Zn₂AlPN₄ [I4̄, no. 82], aluminum vacancy (V_Al); ML-r2SCAN with HSE06 band edges (remark: further charges may be stable); charge-state transition level (0/-1) referenced to the VBM 1.59 eV
Ag₂Al₂Te₃S [C2, no. 5], sulfur vacancy (V_S); ML-r2SCAN+rVV10 with HSE06 band edges (remark: further charges may be stable); charge-state transition level (0/-1) referenced to the VBM 1.63 eV
ordered Sn₀.₇₅Ge₀.₂₅S [Pm, no. 6], substitutional nitrogen on the sulfur site (N_S); ML-hybrid DFT (HSE06) (remark: further charges may be stable); charge-state transition level (0/-1) referenced to the VBM 0.05 eV
Sc₂O₂S [P6₃/mmc, no. 194], substitutional zirconium on the scandium site (Zr_Sc); ML-r2SCAN with HSE06 band edges (remark: further charges may be stable); charge-state transition level (0/-1) referenced to the VBM 3.12 eV
Si [Fd3̄m, no. 227], hydrogen interstitial (Hᵢ); ML-hybrid DFT (HSE06) (remark: further charges may be stable); charge-state transition level (0/-1) referenced to the VBM 0.99 eV
MgRuO₄·H₂O [P1̄, no. 2], hydrogen vacancy (V_H); ML-r2SCAN with HSE06 band edges (remark: further charges may be stable); charge-state transition level (0/-1) referenced to the VBM 1.57 eV
Be₂MnSiS₄ [Pmn2₁, no. 31], substitutional vanadium on the silicon site; ML-r2SCAN with HSE06 band edges (remark: further charges may be stable); charge-state transition level (0/-1) referenced to the VBM 1.48 eV
K₃BP₂ [P2₁/c, no. 14], potassium vacancy (V_K); ML-r2SCAN with HSE06 band edges (remark: further charges may be stable); charge-state transition level (0/-1) referenced to the VBM 0.52 eV
CaZn2N2 [P-3m1], interstitial N; ML-hybrid DFT (HSE06) (remark: further charges may be stable); charge-state transition level (0/-1) referenced to the VBM 1.33 eV
Te [P3₁21, no. 152], substitutional phosphorus (P_Te); ML-hybrid DFT (HSE06) (remark: further charges may be stable); charge-state transition level (0/-1) referenced to the VBM 0.00 eV
CdGaSbSe [R3m, no. 160], substitutional manganese on the cadmium site (Mn_Cd); ML-DD-RSH-CAM (remark: further charges may be stable); charge-state transition level (0/-1) referenced to the VBM 1.16 eV
Ca₂Y(CO₃)₂F₃ [Pbcn, no. 60], fluorine vacancy (V_F); ML-hybrid DFT (HSE06) (remark: further charges may be stable); charge-state transition level (0/-1) referenced to the VBM 6.32 eV